TiSi₆Mo₅ (space group P3m1) | ML-r2SCAN | predicted Eg 0.00 eV
SrSc₃In₈ (space group R3m) | ML-r2SCAN | predicted Eg 0.00 eV
Ga₅BiP₄ (space group Pmm2) | ML-r²SCAN+rVV10 | predicted Eg 0.00 eV
GdScCCl₂ (space group P3m1) | ML-r²SCAN+rVV10 | predicted Eg 0.99 eV